Surrogate-model predictions

Pm-3m YAg(100) on Pnma Ca2SiO4(100) | surrogate r2SCAN+rVV10 (remark: this method failed a lab check: work of separation) | work of separation 1.09 J/m²
rhombohedral perovskite LaCuO3(10-14)/cubic Pr2O3(110) | surrogate r2SCAN+rVV10 (remark: this method failed a lab check: work of separation) | work of separation 2.58 J/m²
chalcopyrite-type CuPN2(101)/hexagonal BeO(11-20) | surrogate r2SCAN+rVV10 | work of separation 0.95 J/m²
tetragonal Fe2B(101)/cubic VH2(110) | surrogate r2SCAN+rVV10 | work of separation 3.49 J/m²
cubic Fe(100)/orthorhombic Pd3Te2(010) | surrogate r2SCAN+rVV10 | work of separation 3.23 J/m²
hexagonal WSe2(0001)/orthorhombic SiS2(010) | surrogate r2SCAN+rVV10 | work of separation 0.23 J/m²
Pm-3n Nb3Ge(100) on Pn-3m Ag2O(100) | surrogate r2SCAN+rVV10 (remark: this method failed a lab check: work of separation) | work of separation 4.68 J/m²
tetragonal BaNb4O6(001)/cubic Ir3Ge7(100) | surrogate r2SCAN+rVV10 | work of separation 1.26 J/m²
Pd(001) on a SrF2(111) (fluorite structure) substrate | surrogate r2SCAN+rVV10 (remark: this method failed a lab check: a work of adhesion's change between two substrates) | work of separation 0.62 J/m²
P42/mnm CrO2(100) on R-3c TeO3(11-20) | surrogate r2SCAN+rVV10 (remark: this method failed a lab check: work of separation) | work of separation 2.93 J/m²
Zr(0001) on a HfO2(100) (polar orthorhombic hafnia structure) substrate | surrogate r2SCAN+rVV10 (remark: this method failed a lab check: a work of adhesion's change between two substrates) | work of separation 2.49 J/m²
P63/mmc C(0001) on I4/mmm TiAl3(112) | surrogate r2SCAN+rVV10 | work of separation 0.27 J/m²